Within ML-r²SCAN, the Sr impurity in HCP Co at T = 450 K is found to have an intergranular segregation free energy of -1.88 eV.